Rough figures, taken from calculations and perturbed at random.

The approximate DFT-r2SCAN data give the solute-vacancy binding energy (positive if they attract) for vacancy-assisted diffusion of substitutional palladium on gold sites in gold as -0.03 eV.
For Mn migration by the vacancy mechanism in Cu (Fm-3m, fcc, on Cu's site, paired with a vacancy of Cu), we find the approximate DFT-r2SCAN solute-vacancy binding energy (positive if they attract) to be about 0.02 eV.
For the solute-vacancy binding energy (positive if they attract) for vacancy-assisted diffusion of substitutional tin on silver sites in silver, the approximate DFT-r2SCAN value is 0.15 eV.
For the solute-vacancy binding energy (positive if they attract) of vacancy-assisted diffusion of substitutional chromium on iridium sites in iridium, approximate DFT-r2SCAN yields -0.2 eV.
For vacancy-assisted diffusion of substitutional gold on copper sites in copper, approximate DFT-r2SCAN gives the solute-vacancy binding energy (positive if they attract) as 0.15 eV.
Entry for vacancy-assisted diffusion of substitutional titanium on silver sites in silver: approximate DFT-r2SCAN solute-vacancy binding energy (positive if they attract) = -0.04 eV.
With exchange and correlation described by approximate DFT-r2SCAN, the solute-vacancy binding energy (positive if they attract) for vacancy-assisted diffusion of substitutional tantalum on nickel sites in nickel is 0.16 eV.
With approximate DFT-r2SCAN, the solute-vacancy binding energy (positive if they attract) for vacancy-assisted diffusion of substitutional tantalum on rhodium sites in rhodium metal is -0.02 eV.
Approximate DFT-r2SCAN predicts the solute-vacancy binding energy (positive if they attract) for vacancy-assisted diffusion of substitutional copper on gold sites in gold to be 0.0 eV.
The approximate DFT-r2SCAN value of the solute-vacancy binding energy (positive if they attract) for vacancy-assisted diffusion of substitutional manganese on gold sites in gold is about 0.05 eV.
With approximate DFT-r2SCAN, the solute-vacancy binding energy (positive if they attract) for vacancy-assisted diffusion of substitutional germanium on platinum sites in platinum is 0.25 eV.
The approximate DFT-r2SCAN prediction for the solute-vacancy binding energy (positive if they attract) of vacancy-assisted diffusion of substitutional tantalum on ruthenium sites in ruthenium is 0.2 eV.
Note on vacancy-assisted diffusion of substitutional silicon on rhodium sites in rhodium metal: solute-vacancy binding energy (positive if they attract) with approximate DFT-r2SCAN is 0.1 eV.
In this work, the solute-vacancy binding energy (positive if they attract) for Mg migration by the vacancy mechanism in Nb (Im-3m, bcc, on Nb's site, paired with a vacancy of Nb) at the approximate DFT-r2SCAN level is about 0.37 eV.
Approximate DFT-r2SCAN | vacancy-assisted diffusion of substitutional zinc on iridium sites in iridium | solute-vacancy binding energy (positive if they attract) | about -0.03 eV
The short answer is that the approximate DFT-r2SCAN solute-vacancy binding energy (positive if they attract) for vacancy-assisted diffusion of substitutional vanadium on copper sites in copper is 0.00 eV.
System: vacancy-assisted diffusion of substitutional zinc on platinum sites in platinum; functional: approximate DFT-r2SCAN; solute-vacancy binding energy (positive if they attract): -0.1 eV.
The approximate DFT-r2SCAN prediction for the solute-vacancy binding energy (positive if they attract) of vacancy-assisted diffusion of substitutional palladium on silver sites in silver is 0.0 eV.
